| Compound | Method | Remark | Hole barrier [eV] |
|---|---|---|---|
| LaRh3 on GaN(000-1) | ML-r2SCAN with HSE06 band edges | this method failed a lab check | 1.67 |
| CdTe (110)–TiCr2 interface | ML-r2SCAN with HSE06 band edges | this method failed a lab check | 1.26 |
| diamond (111)–Zn interface | ML-r2SCAN with HSE06 band edges | this method failed a lab check | 1.08 |
| 3C-SiC (001)–NbNi3 interface | ML-r2SCAN with HSE06 band edges | this method failed a lab check | 1.52 |
| Nb3Te on Si(111), with segregated Mg | ML-r2SCAN with HSE06 band edges | this method failed a lab check | 0.76 |
| β-Ga2O3 (010)–LaH2 interface | ML-r2SCAN with HSE06 band edges | this method failed a lab check | 4.15 |
| GaSb (001)–Sn4As3 interface | ML-r2SCAN with HSE06 band edges | this method failed a lab check | 0.20 |
| β-Ga2O3 (-201)–TaB2 interface | ML-r2SCAN with HSE06 band edges | this method failed a lab check | 4.25 |
| Ge (111)–TaC interface | ML-r2SCAN with HSE06 band edges | this method failed a lab check | 0.10 |
| β-Ga2O3 (100)–ScB2 interface | ML-r2SCAN with HSE06 band edges | this method failed a lab check | 4.10 |
| 4H-SiC (0001)–Mo2S3 interface | ML-r2SCAN with HSE06 band edges | this method failed a lab check | 2.41 |
| ZnS (001)–CuGa2 interface | ML-r2SCAN with HSE06 band edges | this method failed a lab check | 1.99 |
| Si (001)–Ti2In5 interface, with interfacial C | ML-r2SCAN with HSE06 band edges | this method failed a lab check | 0.66 |
| F-terminated diamond (001)–Yb3Ge5 interface | ML-r2SCAN with HSE06 band edges | this method failed a lab check | 4.57 |
| Y5Si3 on AlGaN2(0001) | ML-r2SCAN with HSE06 band edges | this method failed a lab check | 3.22 |
| PtIn2 on AlGaAs2(001) | ML-r2SCAN with HSE06 band edges | this method failed a lab check | 0.67 |
| 6H-SiC (000-1)–Cr3Si interface | ML-r2SCAN with HSE06 band edges | this method failed a lab check | 1.78 |
| O-terminated diamond (111)–Rh3Se8 interface | ML-r2SCAN with HSE06 band edges | this method failed a lab check | 1.51 |
| H-terminated diamond (110)–ReB2 interface | ML-r2SCAN with HSE06 band edges | this method failed a lab check | 0.45 |
| β-Ga2O3 (100)–Au5Sn interface | ML-r2SCAN with HSE06 band edges | this method failed a lab check | 3.66 |
| ZrNi2Ga on β-Ga2O3(100) | ML-r2SCAN with HSE06 band edges | this method failed a lab check | 4.14 |
| Si (111)–RhSn interface | ML-r2SCAN with HSE06 band edges | this method failed a lab check | 0.47 |
| InGaP2 (110)–IrO2 interface | ML-r2SCAN with HSE06 band edges | this method failed a lab check | 0.79 |
| GaN (0001)–ZrC interface | ML-r2SCAN with HSE06 band edges | this method failed a lab check | 2.02 |
| ZnO (10-10)–Ni2B interface | ML-r2SCAN with HSE06 band edges | this method failed a lab check | 2.59 |
| TiSb on AlGaN2(000-1) | ML-r2SCAN with HSE06 band edges | this method failed a lab check | 2.91 |
| GaSb (001)–Fe3Ge interface | ML-r2SCAN with HSE06 band edges | this method failed a lab check | 0.18 |
| α-Ga2O3 (0001)–ZrRh3 interface | ML-r2SCAN with HSE06 band edges | this method failed a lab check | 4.15 |
| Ge (110)–RhSn interface | ML-r2SCAN with HSE06 band edges | this method failed a lab check | 0.00 |
| ZnO (000-1)–Ti2Cu3 interface | ML-r2SCAN with HSE06 band edges | this method failed a lab check | 2.49 |
| SiGe (110)–Nb5Si3 interface | ML-r2SCAN with HSE06 band edges | this method failed a lab check | 0.44 |
| α-Ga2O3 (0001)–Na interface | ML-r2SCAN with HSE06 band edges | this method failed a lab check | 4.25 |